These calculated values have been blurred a little, so none is exact

* Ga1 In1 O4 Zn1 (P2/m, no. 10), native oxygen interstitial adjacent to a native oxygen interstitial (Oᵢ–Oᵢ), an ordered alloy: approximate HSE06 binding energy Eb (Oᵢ′′ + Oᵢ× -> (Oᵢ-Oᵢ)′′, positive if bound) 0.66 eV
* 4H-SiC (P63mc), S on C's site next to Ti on Si's site: approximate HSE06 binding energy Eb (S_{C}• + Ti_{Si}× -> (S_{C}-Ti_{Si})•, positive if bound) 1.61 eV
* α-Al2O3 (R-3c), Hf on Al's site next to Mg on Al's site: approximate HSE06 binding energy Eb (Hf_{Al}• + Mg_{Al}′ -> (Hf_{Al}-Mg_{Al})×, positive if bound) 0.23 eV
* o-HfO₂ (Pca2₁, no. 29), vacancy on the oxygen sublattice adjacent to nitrogen on the oxygen site (V_{O}–N_{O}): approximate HSE06 (remark: a level of N_O–v_O may be missing) binding energy Eb (N_{O}• + V_{O}•• -> (N_{O}-V_{O})•••, positive if bound) 0.67 eV
* wurtzite GaN (P6₃mc, no. 186), interstitial beryllium atom adjacent to scandium on the gallium site (Beᵢ–Sc_{Ga}): approximate HSE06 binding energy Eb (Sc_{Ga}× + Beᵢ•• -> (Sc_{Ga}-Beᵢ)••, positive if bound) 0.44 eV
* wurtzite AlN (P63mc), C on N's site next to a vacancy of N: approximate HSE06 binding energy Eb (C_{N}′ + V_{N}• -> (C_{N}-V_{N})×, positive if bound) 0.61 eV
* monoclinic Ga₂O₃, tin on the gallium site adjacent to indium on the gallium site (Sn_{Ga}–In_{Ga}): approximate HSE06 binding energy Eb (In_{Ga}× + Sn_{Ga}• -> (In_{Ga}-Sn_{Ga})•, positive if bound) 0.1 eV